ML-DFT-r2SCAN predicts that the (023) surface of monoclinic K2CaCeO4 (space group P2/m) has an ionization energy of 3.65 eV.

ML-r2SCAN+rVV10 gives amorphous Ca44Hf37La19 oxide (remark: a learned potential made the glass) a formation energy of -3.52 eV/atom.

ML-r2SCAN+rVV10 predicts that a bilayer of MnCPH3O3 (remark: this method failed a lab check) has a work of separation of 0.256 J/m².

ML-r2SCAN+rVV10 gives the NiSi2(110) (Fm-3m)/PrOBr(001) (P4/nmm) interface (remark: this method failed a lab check) a work of separation of 0.24 J/m².

ML-DFT-HSE06 gives the (331) surface of ErCrF6 (space group Fm-3m) (from the bulk band edges) (remark: 4f levels left out) an ionization energy of 9.62 eV.

ML-DFT-r2SCAN gives CaZr2O5 (space group Pnma) a shear modulus of 62 GPa.

ML-r2SCAN+U predicts that the neutral O vacancy (VO) in monoclinic sodium cobalt oxide (space group C2/m) (O-rich) has a formation energy of 4.33 eV.

ML-r2SCAN+rVV10 predicts that P63/mmc Ti3AlC2(0001) on Fd-3m MgAl2O4(111) (remark: this method failed a lab check) has a work of separation of 3.08 J/m².

ML-DFT-r2SCAN gives the (100) surface of monoclinic Ni(IO3)2·H2O (space group P21/c) an ionization energy of 6.53 eV.

ML-DFT-HSE06 predicts that amorphous As49Si8Ge7Te36 (remark: a learned potential made the glass) has an estimated gap without tail states of 1.51 eV.

ML-DFT-r2SCAN predicts that MgInGaTe4 (space group I-4) has an electronic permittivity by r2SCAN of 7.60.

ML-r2SCAN, from the Fermi surface gives hexagonal Hf2SN (space group P63/mmc) a mean plasma frequency of 4.76 eV.